Estimates, from a fitted model

For each compound: ML-estimated thermal conductivity [W/(cm K)]; ML-estimated volume per atom [Å³]; ML-estimated enthalpy of formation ΔH_f [eV/atom]; ML-estimated modulus of compression [GPa]
Hf2.95Co0.05Ni3Sb4 | 0.0282, 18.34, -0.65, 125
Yb1.88Zr2Fe0.12O7 | 0.0266, 12.43, -3.7, 181
Mg2Si0.12Sn0.88 (space group Fm-3m, No. 225) | 0.0401, 25.3, -0.25, 43.6
K2CaCd4Sb4 | 0.0100, 30.5, -0.49, 30.2
Ba4.77Nd0.23As3O12I | 0.0141, 18.14, -2.6, 63
Dy3Ho3Mn2Re4O25 | 0.0220, 12.91, -2.7, 122
Hf2Ho2S7 | 0.0105, 21.3, -2.0, 84
Ag3GeAs7 | 0.0102, 22.0, 0.00, 63
NbZn2Bi2 | 0.0428, 23.4, -0.10, 63
AgAl0.3Ga0.7O2 | 0.050, 11.91, -1.7, 171
Ba2CdSb2 | 0.0082, 36.9, -1.0, 33.9
Na2NiF4 | 0.0337, 11.99, -2.7, 59
SrNd2O4 | 0.0192, 15.91, -3.5, 108
Ca3Al2Si3S12 | 0.0184, 21.2, -1.5, 57
MnMg(SiO3)2 | 0.0480, 10.70, -3.0, 117
NaHIr2S4 | 0.0459, 16.62, -0.57, 78
ZnSe0.956S0.044 | 0.083, 22.6, -0.9, 65
Ca10As7O25F5 | 0.0242, 13.25, -2.7, 81
NaZr3BiTe8 | 0.0066, 30.1, -0.9, 34.7
K2Sc3Te4 | 0.0356, 29.8, -1.3, 35.0
Ba2Co3NiO6 (space group Fmmm, No. 69) | 0.0222, 14.61, -1.8, 87
CeCo4Cl12 | 0.0126, 23.6, -1.3, 20.3
NbCu3Se0.07S3.93 | 0.0382, 20.4, -0.71, 43.1
BeSnAs2 (space group I-42d, No. 122) | 0.109, 21.8, -0.19, 70
NiO2 | 0.61, 9.76, -0.77, 75
Nd3SmSe6 | 0.0103, 26.1, -2.2, 70
Bi0.94Sb0.06 | 0.084, 34.7, 0.01, 34.7
Er0.8Ho0.2Sb | 0.118, 28.5, -1.2, 66
CeLaAs12Ru4 | 0.0345, 18.64, -0.63, 125
GeHg4Se6 | 0.0058, 26.4, -0.26, 39.1
Ca3AlSb3 | 0.0152, 29.6, -0.9, 41.2
Y2Yb2Pr2Si6O21 | 0.0342, 12.98, -3.5, 140